Estimates, from a fitted model

For each compound: ML-estimated fundamental band gap [electron-volts]; ML-estimated melting point T_m [kelvin]; ML-estimated thermal conductivity [W/mK]; ML-estimated Debye temperature [K]; ML-estimated Young's modulus [GPa]
Pr3TiO7: 3.36 2273 1.51 430 181
Ge6Te10Pb: 0.62 756 0.69 160 31.6
YCu3(OH)6I3: 1.92 764 1.22 230 36.0
CuAlP2Se4.5Te1.5: 1.74 825 1.53 180 36.3
Sr3Sn0.26Ga2.74Se8: 2.34 1251 0.76 220 51
Y2VO4(AsO4): 3.99 1847 7.4 480 151
Ti0.4Zr0.6CoSb: 0.81 1787 12.1 400 196
K0.04Li0.96NbO3: 3.84 1499 4.00 530 159
ErBiMo2O9: 2.83 1348 1.47 310 91
ScCuP2Se6 (space group P-31c): 1.52 1058 3.08 190 40.5
Rb0.1Cs0.9F: 9.55 928 0.63 170 26.6
ZrS0.3Te0.7Se: 0.54 1584 2.39 200 53
Cu2ZnSn0.05Ge0.95S4: 2.08 1301 3.43 340 91
Ag2CdI4: 3.06 620 0.328 91 14.3
K2EuTeS4: 1.59 990 1.09 190 32.8
La1.7Y0.3PS5: 3.03 1563 1.31 280 66